Estimates, from a fitted model

For each compound: ML-estimated static dielectric constant; ML-estimated Debye characteristic temperature [K]; ML-estimated melting point [K]
Fd-3m Na₁.₄₅Cs₀.₅₅CrO₄ is 7.1, 313, 1058
MgFeCrS4 is 13.3, 359, 1513
PbTi₀.₈Sn₀.₂O₃ is 195, 307, 1325
AsSeF5 is 5.6, 186, 351
P4mm PbTi₀.₈₁Sn₀.₁₉O₃ is 210, 307, 1332
AlBiWO₆ is 45.4, 401, 1453
Ba4Al6SO16 is 8.8, 406, 1918
Ba₃MoAs₂N₂O₁₆ is 8.6, 276, 1066
NdGdFe₂O₆ is 28.2, 466, 1954
Sr₃MnW₂O₉ is 24.3, 384, 1896
SCl₄ is 4.76, 151, 254
Gd1.98Eu0.02O2S is 14.8, 371, 2364
Mn₀.₉Fe₀.₁O is 19.1, 491, 1849
Li₄Ta₁₁BiO₃₁ is 43.5, 398, 1769
Cmce Mo₂SN₂O₁₀ is 8.9, 277, 642
Bi₀.₆₈Tb₀.₃₂VO₄ is 27.2, 330, 1397
SrPd(SeO₃)₂ is 7.3, 252, 1031
NaZnVO₄ is 8.1, 397, 1135
Gd₃WO₆Br₃ is 17.1, 275, 1660
Ba1.92Nd0.04Ce0.0392Bi0.0008MgGe2O7 is 8.8, 372, 1763
LiCuAsO₄ is 8.2, 445, 1145
Cd3LaNb3O12 is 33.8, 399, 1625
Gd₂Ti₂Nb₂Cr₂O₁₅ is 29.2, 509, 1943
Zr₀.₇₂Ta₁.₂₈N₃.₀₃O₀.₁₂ is 59, 470, 2213